# Machine-learning estimates for materials that may not exist (not simulated directly)

With ML-DFT-r2SCAN, we obtain for a film of Zn3V on Al2O3 (remark: a learned potential made the glass; this method failed a lab check) an effective gate work function φm,eff of 3.88 eV.